A fitted model's guesses for materials that may not exist:

When FeGa$_3$Ge$_4$ (No. 6) is calculated with ML-r²SCAN, the C$_{abs}$/V of a small sphere in water (400–700 nm) is 7.9 μm²/μm³. When PbMn(SiO$_3$)$_2$ (No. 148) is calculated with ML-r2SCAN+U, the dE_g/dP is -22 meV/GPa.